Compound  Space group  Functional  Formation enthalpy [eV/atom]
AgInW2O8  C2/c  ML-DFT-HSE06  -1.80
LuMo₃Ni₂₀Ta₃  Pmm2  ML-DFT-r2SCAN  -0.22
Ga₂Ni₄ScZr  P6̄m2  ML-DFT-r2SCAN  -0.58
SnCaGe  F-43m  ML-DFT-r2SCAN  -0.36
Ga₃MnRu₄  R3̄m  ML-DFT-r2SCAN  -0.33
Pd2CuAg2  C2/c  ML-DFT-r2SCAN  -0.06
Cu2CdF8  I422  ML-DFT-r2SCAN  -1.78
Cu4Mg4NiS9  Cm  ML-DFT-HSE06  -0.86
Co₂LaNSn  Cmcm  ML-DFT-r2SCAN  -0.49
Mn₂O₆Y  P3̄1m  ML-r2SCAN+U  -2.33
Mg₆Rh₂Sb  Immm  ML-DFT-r2SCAN  -0.38
Lu₃O₅Zn  P6₃mc  ML-DFT-r2SCAN  -3.23
N₄NbPSc₃Zr  P1̄  ML-DFT-r2SCAN  -1.83
Cu₄Ga₂IrMn₈Zn₁₀  P31m  ML-DFT-r2SCAN  -0.13
Sc3IrPt3Si2  P-62m  ML-DFT-r2SCAN  -1.20
Ac₂GeTe₅  C2/m  ML-r2SCAN+rVV10  -1.20
CaCl₆CsPu  P312  ML-r2SCAN+U  -2.50
Cu₂NiPd₂PtRh₆  P4/mmm  ML-DFT-r2SCAN  0.02
Cl₆HgK₂Se  R3̄  ML-r2SCAN+rVV10  -1.27
PuPtS2  I222  ML-vdW-DF3-opt2  -1.17
HgSSn  P2₁/m  ML-r2SCAN+rVV10  -0.29
Al₄Fe₇GaNb₂  P6₃/mmc  ML-DFT-r2SCAN  -0.18
Cl₂F₁₄ZnZr₂  C2/m  ML-DFT-r2SCAN  -2.74
Ba₈LiMnO₂₄V₄Zr₂  I4/mmm  ML-r2SCAN+U  -3.06